Estimates, from a fitted model

ML-estimated fundamental gap [eV]
Al3Zn5O9F = 4.21
Nd0.98Eu0.02ClO = 4.63
Y0.2Nd0.8VO4 = 3.52
KZn2BCl0.8Br1.2O3 = 6.08
Cu2Te3S6 = 1.29
Cd4AgGaTe6 = 1.20
SnB4Se7 = 2.30
AlO6SbSr2 = 4.39